These calculated values have been blurred a little, so none is exact

At the approximate DFT-HSE06 level, a H interstitial defect paired with substitutional C on the O site in alpha-Al₂O₃ shows a binding energy (positive if they attract) (C_O(-1) + H_i(+1) → C_O–H_i(0)) of 2.21 eV.
According to approximate DFT-HSE06, Ta on Hf's site next to Y on Zr's site in HfZrO4 [Pc] (an ordered alloy) has a binding energy (positive if they attract) (Ta_Hf(0) + Y_Zr(-1) → Ta_Hf–Y_Zr(-1)) of 0.2 eV.
At the approximate DFT-HSE06 level, Ga on Ge's site next to P on Ge's site in diamond-cubic Ge [Fd-3m] shows a binding energy (positive if they attract) (Fermi level at the valence band's top) of 0.58 eV.
At the approximate DFT-HSE06 level, S on C's site next to a vacancy of C in 4H-SiC [P63mc] shows a binding energy (positive if they attract) (between neutral defects) of 2.85 eV.
According to approximate DFT-HSE06, Zr on La's site next to a vacancy of La in hexagonal La2O3 [P-3m1] (remark: the host may rearrange around Zr_La–v_La(-4); Zr_La–v_La(-4) may not be converged) has a binding energy (positive if they attract) (Zr_La(-1) + v_La(-3) → Zr_La–v_La(-4)) of -0.13 eV.
According to approximate DFT-HSE06, W on Hf's site next to Y on Hf's site in monoclinic HfO2 [P21/c] has a binding energy (positive if they attract) (between neutral defects) of 3.79 eV.
At the approximate DFT-HSE06 level, a Se vacancy defect paired with substitutional N on the Se site in ZnSe shows a binding energy (positive if they attract) (N_Se(-1) + v_Se(0) → N_Se–v_Se(-1)) of 0.15 eV.
According to approximate DFT-HSE06, Y on Ti's site next to interstitial H in anatase TiO2 [I41/amd] has a binding energy (positive if they attract) (Y_Ti(-1) + H_i(+1) → Y_Ti–H_i(0)) of 0.91 eV.